Estimates from a network trained on simulations:

With ML-r²SCAN, we obtain for Ra3NiO4 (space group R3c) an enthalpy of formation of -2.2 eV atom⁻¹.

With ML-r²SCAN+rVV10, we obtain for amorphous zinc aluminum tin silicon oxide (Al/(Zn+Al+Sn+Si) = 0.12, Sn/(Zn+Al+Sn+Si) = 0.1, Si/(Zn+Al+Sn+Si) = 0.05) (remark: a learned potential made the glass) a density of 5.2 g/cm^3.

With ML-r²SCAN, we obtain for Sb2TeO4 (space group I4/m) (at 300 K) a lattice thermal conductivity without isotope scattering of 1.8 W/m-K.

Calculations on Rb2Ag2HfSe4 (space group Cc) with ML-r²SCAN yield a bulk elastic modulus of 22 GPa.

With ML-r²SCAN, we obtain for platinum dissolved at low concentration in 3C-metallic silver a heat of solution with respect to the pure elemental solute of 0.0 eV.

With an ML model of the study of a defect (r²SCAN+rVV10, against HSE06's band edges), we obtain for Li in an interstitial position in GaB4As5 (space group I-4) (remark: further charges may be stable) a ΔEf of the defect at midgap under optimal growth conditions for its formation of 1.9 eV.

Calculations on GaAs (110) [F-43m] with a Nb3Te (100) [Pm-3n] overlayer with ML-r²SCAN+rVV10 (remark: this method failed a lab check) yield an ideal work of separation (W_sep) of 2.3 J/m^2.

With ML-r²SCAN+rVV10, we obtain for Tl2PtCl6 (100) [Fm-3m] with a TaRu (110) [P4/mmm] overlayer (remark: this method failed a lab check) an ideal work of separation (W_sep) of 1.3 J/m^2.